Estimates for ideal, clean interfaces

Calculations on Pm-3m Ti3AlC(100) on P63/mmc Ta2GaC(0001) with ML-r2SCAN+rVV10 yield a work of interfacial separation of 4.5 J/m2.
Calculations on Cmcm LaRh(010) on R-3m RbLaSe2(10-14) with ML-r2SCAN+rVV10 (remark: this method failed a lab check: work of separation) yield a work of interfacial separation of 0.71 J/m2.
Calculations on Pm-3m FeCo(110) on P63/mmc MnSb(10-10) with ML-r2SCAN+rVV10 yield a work of interfacial separation of 2.94 J/m2.
With ML-r2SCAN+rVV10, we obtain for tetragonal YB$_{4}$(100) covered by rhombohedral Bi(0001) a work of interfacial separation of 1.48 J/m2.
With ML-r2SCAN+rVV10, we obtain for P63/mmc Ta3AlC2(0001) on I4/mmm ZrAl3(101) a work of interfacial separation of 4.16 J/m2.
Calculations on orthorhombic CaTi$_{2}$O$_{4}$(001) covered by rhombohedral Zr$_{3}$O(10-11) with ML-r2SCAN+rVV10 yield a work of interfacial separation of 2.57 J/m2.
Calculations on orthorhombic Ba$_{2}$ZnAs$_{2}$(010) covered by cubic PbS(100) with ML-r2SCAN+rVV10 yield a work of interfacial separation of 0.75 J/m2.
Calculations on P-43m Cu3TaTe4(110) on P-43n Ag3PO4(110) with ML-r2SCAN+rVV10 yield a work of interfacial separation of 0.98 J/m2.